Please note that all values here are machine-learned estimates of the indicated method's results, not actual calculations or measurements. Some random noise has been added.

The ML-estimated r2SCAN data give the dopant segregation energy (positive if the dopant prefers the semiconductor interior to every interface site) for Ga on a host lattice site at the interface between V3Si and SiGe(100) (remark: an idealized interface) as about -0.7 eV.
The ML-estimated r2SCAN bulk-to-interface segregation energy for the Pd interstitial at the boundary between SiGe(100) and a film of EuSi2 (remark: an idealized interface) is -2.11 eV.
Modelling the O_i defect sitting between the Ni3Ge film and the Si(110) surface (remark: an idealized interface) with ML-estimated r2SCAN, one finds that the interface segregation energy (lowest-energy interface site minus semiconductor bulk site) is -0.98 eV.
For the interfacial segregation energy of one vanadium atom in an interstitial position at the LaRh3/Si(111) interface (remark: an idealized interface), ML-estimated r2SCAN yields about -2.8 eV.
When the Ag_i defect at the buried interface of La (fcc)-covered Si(100) (remark: an idealized interface) is treated with ML-estimated r2SCAN, the dopant segregation energy (best interface site relative to the semiconductor interior, negative if the interface is preferred) is -2.2 eV.
Next is As occupying one Ge site at the plane of contact between Ru2Si and Ge(110) (remark: an idealized interface), where ML-estimated r2SCAN puts the bulk-to-interface transfer energy (dopant energy at the best interface site minus that in the semiconductor) at -0.8 eV.
